Estimates from a network trained on simulations for possibly hypothetical materials:

Al$_{7}$InRu$_{4}$O$_{20}$ (Cmcm) was studied in ML-r2SCAN+U, where its elastic constant (C11) equals 411 GPa. Within ML-r2SCAN+rVV10, LuZrBi (P4/nmm) is found to have an elastic constant (C11) of 110 GPa. TiScCu (P4/nmm) was studied in ML-r2SCAN, where its elastic constant (C11) equals 157 GPa. Li6Ni2CuN3 (R-3) was studied in ML-r2SCAN, where its elastic constant (C11) equals 162 GPa. Within ML-r2SCAN+rVV10, Sr$_{4}$In$_{2}$Ni$_{2}$Pt$_{3}$ (R3) is found to have an elastic constant (C11) of 94 GPa. Within ML-r2SCAN+U, MnPtSO$_{6}$ (P$\bar{3}$1c) is found to have an elastic constant (C11) of 318 GPa. CuAlTeS (Cc) was studied in ML-r2SCAN+rVV10, where its elastic constant (C11) equals 120 GPa. Within ML-r2SCAN, BaMnCoGe$_{2}$ (Cmc2$_{1}$) is found to have an elastic constant (C11) of 112 GPa. Within ML-r2SCAN, Sc$_{2}$Ni$_{2}$In (Cmmm) is found to have an elastic constant (C11) of 151 GPa. La3AgPo2Pt2O11 (Pmn21) was studied in ML-r2SCAN+rVV10, where its elastic constant (C11) equals 165 GPa. NbNiRu (Pnma) was studied in ML-r2SCAN, where its elastic constant (C11) equals 348 GPa. Ba8Ga10O5(BO3)12 (P42/m) was studied in ML-r2SCAN, where its elastic constant (C11) equals 155 GPa. G-phase Ta$_{6}$Ni$_{16}$Si$_{7}$ was studied in ML-r2SCAN, where its elastic constant (C11) equals 410 GPa. InRuAsO$_{6}$ (P4$_{2}$nm) was studied in ML-r2SCAN, where its elastic constant (C11) equals 280 GPa. Within ML-r2SCAN, CaLa$_{3}$Zn (Pnnm) is found to have an elastic constant (C11) of 48 GPa. PdCuMgAl (R3m) was studied in ML-r2SCAN, where its elastic constant (C11) equals 191 GPa. Nd$_{3}$Zn (I4/mmm) was studied in ML-r2SCAN, where its elastic constant (C11) equals 64 GPa. Within ML-r2SCAN, In$_{5}$O$_{5}$Br (Pmn2$_{1}$) is found to have an elastic constant (C11) of 116 GPa. TiV$_{3}$Ge$_{2}$B$_{2}$ (C2) was studied in ML-r2SCAN, where its elastic constant (C11) equals 334 GPa. ErVIr$_{6}$Pt$_{4}$Rh$_{4}$ (Pmmm) was studied in ML-r2SCAN, where its elastic constant (C11) equals 467 GPa. Nb$_{4}$Fe$_{3}$ (P6/mmm) was studied in ML-r2SCAN, where its elastic constant (C11) equals 310 GPa. Zn$_{5}$Ga$_{7}$ (P1) was studied in ML-r2SCAN, where its elastic constant (C11) equals 95 GPa. Within ML-r2SCAN, HgZn$_{3}$O$_{4}$ (Pmn2$_{1}$) is found to have an elastic constant (C11) of 177 GPa. Within ML-r2SCAN+rVV10, NbPTe$_{5}$ (Pnma) is found to have an elastic constant (C11) of 45 GPa.